Y₂PPt (#38) was studied in ML-DFT-r2SCAN, where its states at Fermi level with spin-orbit coupling equals 0.430 per eV per atom.
K₂Mg₂Bi (#65) was studied in ML-DFT-r2SCAN, where its states at Fermi level with spin-orbit coupling equals 0.288 per eV per atom.